Estimates, from a fitted model

For each compound: ML-estimated atomic volume [Å³]; ML-estimated Debye temperature [K]; ML-estimated modulus of elasticity [GPa]; ML-estimated thermal conductivity [W/(m K)]
Tb2MoS3O12 | 13.2 340 74 1.81
Pr3C2S8Br | 22 245 52 0.93
SiAg4Se4 | 23 146 28.1 0.237
YbYSe3 [Cmcm] | 26 220 73 1.24
Ge4Pd | 17.9 306 108 19.8
H8C6NAg0.6O1.4F | 9.7 259 14.5 1.57
Rb3VW12O40 | 14.4 327 113 2.23
CeIn8Co4 | 19.4 263 121 8.3
SnH2O6Cl2 | 14.0 224 25.4 1.23
Cu1.9Bi0.1O | 13.3 184 29.0 2.73
Cd(BrO3)2 [Pbca] | 15.7 228 38.1 1.78
Pr2Mn3Na9P7 | 22 300 59 1.65
Rb2Pr6ZnN3Cl13 | 25 218 46.9 0.79
HoP3 | 19.2 344 114 3.52
NaLiSiAu3HO8 | 12.6 266 67 2.14
LiCaH3 | 9.8 752 111 6.5